Estimates, from a fitted model

# ML-estimated enthalpy of formation ΔH_f [eV per atom]; ML-estimated thermal conductivity [W m⁻¹ K⁻¹]; ML-estimated Debye temperature [kelvins]; ML-estimated mean atomic volume [Å^3]
Dy3Ge2I13 | -1.1 0.52 118 40.2
Ta0.75Ti0.25C0.996 | -0.8 45.2 646 10.80
CePt13 | -0.21 29.1 230 16.40
LaSb4 | -0.58 9.6 201 30.0
PtPd3 [Pm-3m, #221] | -0.03 67 269 14.79
CrAlHf | -0.29 8.4 331 16.52
TbN2 | -1.1 11.4 435 12.23
Re0.85W0.15B2 | -0.42 66 716 9.05
Cs2Te3 | -0.9 0.59 122 44.9
PrLaGe2Se5 | -1.3 0.57 234 25.4
CeNaAg2Cl6 | -1.8 0.52 178 25.3
TlK2SbSe3 | -0.8 0.485 138 32.4
Cd2O6 | -0.53 2.41 315 12.77
EuH12I3O6 | -1.1 1.58 199 14.17
Na4GeTe4 | -0.78 0.77 158 31.7
MoBr4 | -0.68 1.77 139 28.6
AgHfEuO4 | -2.9 2.73 318 13.87
NaAuO2 | -0.9 5.1 280 13.10
Sn0.03Ir0.97O2 | -0.9 81 431 10.69
Tm2SeO6 [C2/c, #15] | -2.7 3.44 392 12.16
SeF6 | -1.6 1.47 152 14.77
Ge3AuI12Br3 | -0.35 0.492 103 39.5
YSr3Cl7O13 | -1.3 1.26 251 16.89
Ce0.07Zr0.93O2 | -3.8 5.3 535 11.63